# A fitted model's guesses for real and hypothetical materials

Crystal & Space group & Theory & Permittivity at 633 nm (ε2) \\
\hline
Ta2V3Cr & R-3m & ML-r2SCAN meta-GGA & 42 \\
Ta6Ti4Sb6Pd3 & C2/c & ML-r2SCAN meta-GGA & 21 \\
BaAgSn & Imm2 & ML-r2SCAN meta-GGA & 24 \\
Ti$_{3}$Zn$_{4}$Ag$_{3}$SbAu & P$\bar{3}$m1 & ML-r2SCAN meta-GGA & 18 \\
LaSc$_{2}$Li$_{2}$ & I4/mmm & ML-r2SCAN meta-GGA & 17 \\
TaNb2Pd & P4/mmm & ML-r2SCAN meta-GGA & 28 \\
MnFe4IrC2 & P-4m2 & ML-r2SCAN meta-GGA & 24 \\
CaLa$_{2}$Rh$_{4}$Sn$_{4}$ & Pmmm & ML-r2SCAN meta-GGA & 15 \\
Sc$_{3}$Mo & Pm$\bar{3}$m & ML-r2SCAN meta-GGA & 19 \\
Mo2Pt & I4/mmm & ML-r2SCAN meta-GGA & 36 \\
LaVOIr$_{2}$ & C2/m & ML-r2SCAN meta-GGA & 24 \\
Zr$_{3}$Ti$_{14}$Al$_{3}$V$_{2}$N$_{10}$ & P6$_{3}$/mmc & ML-r2SCAN meta-GGA & 21 \\